Machine-learning estimates, not calculations

{"formula": "monoclinic HfO2", "sg": "P21/c", "case": "Fe_Hf-Na_i pair", "xc": "estimated HSE06", "fixed-charge binding energy (q = +1) [eV]": 0.42}